A fitted model's guesses for real and hypothetical materials.

We ran ML-r2SCAN on Ba5Li2AlGa7O18 in P2_1 and found that its estimated band gap is 3.89 eV.